ML estimates for materials that may not exist (not calculations)

Formula & Space group & Case & Method & Remark & Result \\
\hline
MoCs2Se3S & Fm-3m, #225 & - & ML-DFT-r2SCAN & - & hole mass 1.16 mₑ \\
YEu3 & P21/m, #11 & - & ML-DFT-r2SCAN & - & shear elastic modulus 11.0 GPa \\
amorphous Sm0.7Si0.3O1.3 on GaN & - & - & ML-r2SCAN with hybrid band edges & a learned potential made the glass; this method failed a lab check; 4f levels left out & ΔEc (Sm0.7Si0.3O1.3 relative to GaN) 1.95 eV \\
Sr2LiSi3 & Fddd, #70 & V_Li^0, lithium chemical potential at its upper limit & ML-DFT-r2SCAN & - & ΔEf 1.34 eV \\
Al2ScSb3 & Cc, #9 & temperature: 300 K & ML-r2SCAN+rVV10 & - & kL (no isotope scattering) 9.0 W/(m K) \\
YH2/Si(001), with segregated Ge & - & - & ML-r2SCAN with HSE06 band edges & this method failed a lab check & n-type Schottky barrier height 0.11 eV \\
Nb2BiO7 & P1, #1 & - & ML-r2SCAN+rVV10 & - & shear elastic modulus 60 GPa \\
La2BC & Cmcm, #63 & - & ML-DFT-r2SCAN & - & shear elastic modulus 27.0 GPa \\
CdS0.875Se0.125–AlAs0.125Sb0.875 heterointerface on InAs(001) & - & - & ML-HSE06+SOC & this method failed a lab check & valence band step from AlAs0.125Sb0.875 to CdS0.875Se0.125 -1.41 eV \\
Mn12Ge5(01-12) & R32, #155 & - & an ML model of the study of adsorption in HSE06+D4 (starting from r2SCAN's structures) & - & ΔE_H* (HSE06+D4) -0.89 eV \\
NiZn on 3C-SiC(110) & - & - & ML-DFT-r2SCAN & - & interface energy 2.04 J/m2 \\
HfCr/a-SiO2 interface & - & - & ML-DFT-r2SCAN & a learned potential made the glass & work per unit area to separate the interface without relaxation 2.75 J/m2 \\
NaAlSi2N4 & Pc & neutral N vacancy, N-rich & ML-DFT-r2SCAN & - & ΔEf 5.55 eV \\
double-layer NiPSe & - & - & ML-r2SCAN+rVV10 & this method failed a lab check & work of separation 0.433 J/m2 \\
Sc3RuC4/Si(001) & - & - & ML-r2SCAN with HSE06 band edges & this method failed a lab check & n-type Schottky barrier height 0.20 eV \\
PdSrAs3 & I4mm, #107 & - & ML-DFT-r2SCAN & - & resistivity ρ at 300 K 41.5 micro-ohm cm \\